Surrogate-model predictions for possibly hypothetical materials (not simulated directly).

TiN (001)/orthorhombic perovskite-structured SrSnO3 (001); ML-r²SCAN+rVV10 (remark: this method failed a lab check); interfacial work of separation: 2.0 J/m2
Pd(111) on InTaO4(−111) (wolframite structure); ML-r²SCAN+rVV10 (remark: this method failed a lab check); interfacial work of separation: 1.3 J/m2
Ag (111)/rock salt-structured NaCl (001); ML-r²SCAN+rVV10 (remark: this method failed a lab check); interfacial work of separation: 0.4 J/m2
Ag(001) on ZnTiO3(10−14) (ilmenite structure); ML-r²SCAN+rVV10 (remark: this method failed a lab check); interfacial work of separation: 0.8 J/m2
Al (111)/rock salt-structured NaF (110); ML-r²SCAN+rVV10 (remark: this method failed a lab check); interfacial work of separation: 0.6 J/m2
TiAl (101)/matlockite-structured BiOCl (001); ML-r²SCAN+rVV10 (remark: this method failed a lab check); interfacial work of separation: 0.5 J/m2
Cd (0001)/SnO2-terminated cubic perovskite-structured BaSnO3 (001); ML-r²SCAN+rVV10 (remark: this method failed a lab check); interfacial work of separation: 1.0 J/m2
AgMg (110)/TiO2 (110) (rutile type); ML-r²SCAN+rVV10 (remark: this method failed a lab check); interfacial work of separation: 1.7 J/m2
Ba(110) on CoSi(110) (FeSi structure); ML-r²SCAN+rVV10 (remark: this method failed a lab check); interfacial work of separation: 2.0 J/m2
Ag (111)/spinel-structured MgGa2O4 (001); ML-r²SCAN+rVV10 (remark: this method failed a lab check); interfacial work of separation: 0.7 J/m2
CuPd (110)/HfO2 (001) (baddeleyite type); ML-r²SCAN+rVV10 (remark: this method failed a lab check); interfacial work of separation: 1.4 J/m2
Sn (100)/Pd-terminated delafossite-structured PdCoO2 (0001); ML-r²SCAN+rVV10 (remark: this method failed a lab check); interfacial work of separation: 3.6 J/m2
Ti(0001) on Y2Si2O7(111) (thortveitite structure); ML-r²SCAN+rVV10 (remark: this method failed a lab check); interfacial work of separation: 2.1 J/m2
Pt3Sn(111) on TaN-ended Ta2N(10−11) (ε-Fe2N structure); ML-r²SCAN+rVV10 (remark: this method failed a lab check); interfacial work of separation: 3.0 J/m2
Sr(111) on Pd2Si(10−11) (Fe2P structure); ML-r²SCAN+rVV10 (remark: this method failed a lab check); interfacial work of separation: 2.2 J/m2
CuZn (110)/ζ-Fe2N-structured Mo2C (101); ML-r²SCAN+rVV10 (remark: this method failed a lab check); interfacial work of separation: 3.1 J/m2
Ir (001)/W5Si3-structured Mo5Si3 (101); ML-r²SCAN+rVV10 (remark: this method failed a lab check); interfacial work of separation: 5.5 J/m2
Sb (0001)/BaO-terminated cubic perovskite-structured BaZrO3 (001); ML-r²SCAN+rVV10 (remark: this method failed a lab check); interfacial work of separation: 0.3 J/m2
Ir (001)/orthorhombic perovskite-structured LaInO3 (001); ML-r²SCAN+rVV10 (remark: this method failed a lab check); interfacial work of separation: 2.4 J/m2
Al(111) on Ti2N(110) (anti-rutile structure); ML-r²SCAN+rVV10 (remark: this method failed a lab check); interfacial work of separation: 3.0 J/m2
V (110)/FeSi-structured CoSi (001); ML-r²SCAN+rVV10 (remark: this method failed a lab check); interfacial work of separation: 4.7 J/m2
Pt (001)/BaO-terminated cubic perovskite-structured BaZrO3 (001); ML-r²SCAN+rVV10 (remark: this method failed a lab check); interfacial work of separation: 1.3 J/m2
Ag (111)/rhenium diboride-structured ReB2 (10−10); ML-r²SCAN+rVV10 (remark: this method failed a lab check); interfacial work of separation: 2.7 J/m2
TiAl(101) on BaO(001) (rock salt structure); ML-r²SCAN+rVV10 (remark: this method failed a lab check); interfacial work of separation: 1.2 J/m2
Ag (001)/B-terminated aluminium diboride-structured AlB2 (10−14); ML-r²SCAN+rVV10 (remark: this method failed a lab check); interfacial work of separation: 2.0 J/m2
Sr (001)/Al2O3 (11−20) (corundum type); ML-r²SCAN+rVV10 (remark: this method failed a lab check); interfacial work of separation: 1.2 J/m2
Pd (111)/CrB-structured TaB (111); ML-r²SCAN+rVV10 (remark: this method failed a lab check); interfacial work of separation: 4.7 J/m2
Sn(100) on LiCl(001) (rock salt structure); ML-r²SCAN+rVV10 (remark: this method failed a lab check); interfacial work of separation: 0.3 J/m2
Os (0001)/fluorite-structured CoSi2 (111); ML-r²SCAN+rVV10 (remark: this method failed a lab check); interfacial work of separation: 4.3 J/m2
Os (0001)/orthorhombic perovskite-structured LaScO3 (010); ML-r²SCAN+rVV10 (remark: this method failed a lab check); interfacial work of separation: 1.4 J/m2
Bi (0001)/fluorite-structured ThO2 (111); ML-r²SCAN+rVV10 (remark: this method failed a lab check); interfacial work of separation: 0.3 J/m2
W (110)/rutile-structured RuO2 (110); ML-r²SCAN+rVV10 (remark: this method failed a lab check); interfacial work of separation: 3.9 J/m2